Estimates, from a fitted model

Q: What is the ML-estimated band gap of trigonal In2Mg2Se3O2 (P-3m1)?
A: 1.49 eV. Q: What is the ML-estimated band gap of the rubidium tin indium iodide Rb2Sn0.91In0.09I5.91?
A: 1.17 eV. Q: What is the ML-estimated band gap of the copper lead strontium oxide Cu2Pb0.98Sr0.02O2?
A: 1.63 eV. Q: What is the ML-estimated band gap of CsSnI2.37Br0.63?
A: 1.20 eV.